* film of amorphous La2Sn2O7 on InAlAs2: ML-r2SCAN with hybrid band edges (remark: a learned potential made the glass; this method failed a lab check) electron injection barrier 0.22 eV
* a-Si0.44Y0.31Al0.16Ti0.09OxNy (N/(N+O) = 0.36): ML-r2SCAN (remark: a learned potential made the glass) formation energy -2.54 eV atom⁻¹
* NbMo2B4 (space group Immm): ML-r2SCAN bulk modulus B_0 312 GPa
* Fm-3m YSe(100) on P42/m PdS(001): ML-r2SCAN+rVV10 with HSE06 band edges (remark: this method failed a lab check) E_c − E_F at the interface -0.17 eV